Estimated by a model fitted to DFT

Compound; Functional; Ideal work of separation (W_sep) [J/m²]
Nb₃Si₂(111) with a NbP(101) overlayer; ML-estimated r²SCAN+rVV10; 4.04